# Predictions of a model fitted to DFT for real and hypothetical materials (not simulated directly)

With ML-DFT (r2SCAN), we obtain for In₂NiPd₃Ca₂ (P3m1, No. 156) an elastic constant (C12) of 66 GPa.

With ML-DFT (r2SCAN), we obtain for Ag2Sn(PO4)2 (P-3) an elastic constant (C12) of 77 GPa.

Calculations on ScHfPd (P4mm) with ML-DFT (r2SCAN) yield an elastic constant (C12) of 75 GPa.

Calculations on TiRh5In4 (Cmm2) with ML-DFT (r2SCAN) yield an elastic constant (C12) of 124 GPa.

Calculations on Ga₂Mg₆Ca (C2, No. 5) with ML-DFT (r2SCAN) yield an elastic constant (C12) of 27 GPa.

Calculations on Pd₂Ni₁₁Fe₂Al₉ (P3̄1m, No. 162) with ML-DFT (r2SCAN) yield an elastic constant (C12) of 135 GPa.

With ML-DFT (r2SCAN), we obtain for Y5CBi2Ga (P4/mmm) an elastic constant (C12) of 33 GPa.

Calculations on ordered Pd₂Sb₀.₅As₀.₅ (Cmc2₁, No. 36) with ML-DFT (r2SCAN) yield an elastic constant (C12) of 113 GPa.

With ML-DFT (r2SCAN), we obtain for IrNi₄Al₄Sc₂Ba (Amm2, No. 38) an elastic constant (C12) of 70 GPa.

Calculations on TlSr₃Te₂O₉ (P3̄m1, No. 164) with ML-DFT (r2SCAN) yield an elastic constant (C12) of 75 GPa.

With ML-r²SCAN+rVV10, we obtain for MnBa₄As₄ (P4₂/nmc, No. 137) an elastic constant (C12) of 29 GPa.

With ML-r²SCAN+rVV10 and r²SCAN, we obtain for Ge₂As₂Se₆ (Pc, No. 7) an elastic constant (C12) of 13 GPa.

With ML-DFT (r2SCAN), we obtain for Gd₃Pd₄In (P4/mmm, No. 123) an elastic constant (C12) of 79 GPa.

Calculations on W₃Ir₂Co (C2/m, No. 12) with ML-DFT (r2SCAN) yield an elastic constant (C12) of 214 GPa.

Calculations on Hf₅MnSb₂ (P4̄m2, No. 115) with ML-DFT (r2SCAN) yield an elastic constant (C12) of 75 GPa.

With ML-DFT (r2SCAN), we obtain for CuZrN2 (R-3m) an elastic constant (C12) of 111 GPa.